Approximate values from a learned model for known or invented materials (not simulated directly).

Crystal	Symmetry	Case	Theory	Remark	Transition level above valence band (0/-1) [eV]
MgSr2GeTe	#194	chromium atom occupying a magnesium lattice site	ML-r²SCAN with HSE06 band edges	further charges may be stable	0.58